MoP(0001)/MgSb2O6(100)
functional: ML-r2SCAN+rVV10
remark: this method failed a lab check
work of separation: 3.5 J/m²

VSn4(211) slab in Im-3m
functional: ML-RPBE
adsorption energy of S by RPBE: -1.0 eV

Ag3In on Si(111), with segregated B
functional: ML-r2SCAN with HSE06 band edges
remark: this method failed a lab check
electron barrier: 0.8 eV

MgHPO3·6H2O in R3
functional: ML-r2SCAN+rVV10
bulk modulus: 30 GPa

BaTi2O5 in Pnma, F_O defect
functional: ML-r2SCAN with HSE06 band edges
remark: further charges may be stable
transition level above valence band (+1/0): 3.9 eV

Fr2RbAsF6 in Fm-3m
functional: ML-HSE06
predicted band gap: 5.8 eV

CsTbS2 in R-3m
functional: ML-r2SCAN
shear modulus: 28 GPa

Sc3SN in Pm-3m
functional: ML-r2SCAN
phonon-limited resistivity at 300 K: 58 μΩ cm

Hf4InGaN2 in Pmmn
functional: ML-r2SCAN
formation energy: -1.2 eV/atom

amorphous Sb48Ge7Te45
functional: ML-r2SCAN with HSE06's shift
remark: a learned potential made the glass; this method failed a lab check
predicted Tauc gap: 0.4 eV

La4PtSe3 in Cmmm, neutral v_La defect, in the lanthanum-rich limit
functional: ML-r2SCAN+rVV10
formation energy: 3.0 eV

glassy Si0.57Ba0.25Al0.12B0.06O0.83N0.553
functional: ML-r2SCAN+rVV10
remark: a learned potential made the glass
Young's modulus: 81 GPa

Na2Ti4O9 in P21/m, (10-1) surface
functional: ML-r2SCAN
ionization energy: 6.3 eV

In2S3 in R-3c, Zr on In's site
functional: ML-HSE06
remark: further charges may be stable
transition level above valence band (+1/0): 1.4 eV

β-Al1.5In0.25Ga0.25O3/β-AlGaO3 heterojunction, pseudomorphic on β-Al0.25In0.25Ga1.5O3(−201)
functional: an ML model of a dielectric-dependent hybrid with spin–orbit coupling
remark: this method failed a lab check
electron barrier from the first layer into the second: -0.2 eV

ZrMn2O6 in Cm
functional: ML-r2SCAN+U and HSE06
static dielectric constant: 20

Zn2Zr3O8 in P6_3mc
functional: ML-r2SCAN
remark: without LO-TO splitting
highest zone-center phonon frequency: 700 cm-1

BiTaO4 in Pnna, Pd_Bi defect, under the most favorable growth conditions for the defect
functional: ML-r2SCAN with HSE06 band edges
remark: further charges may be stable
formation energy with Fermi level in mid gap: 1.6 eV

CuGaF6 in R-3
functional: ML-r2SCAN+U
hole mass: 11 m_e

Pt2Sn3/α-Ga2O3(0001)
functional: ML-r2SCAN
interface energy: 1.3 J/m²

Ba4In2Te2Se5 in P4/mbm, Sn_In defect
functional: an ML model of the study of a defect (r2SCAN+rVV10, against HSE06's band edges, with one trapped carrier's self-interaction removed)
remark: further charges may be stable
defect's formation energy in mid-gap, under the growth that favours it: 0.5 eV

W4Ga2C3(11-24) slab in P6_3/mmc
functional: ML-r2SCAN
surface energy: 2.2 J/m2

monolayer GeSe on a Bi(01-12) electrode
functional: ML-r2SCAN+rVV10
unrelaxed work of separation: 0.4 J/m²

Mg2SiO4 in Cmc2_1, P_Si defect
functional: ML-HSE06
remark: further charges may be stable
transition level above valence band (0/-1): 4.9 eV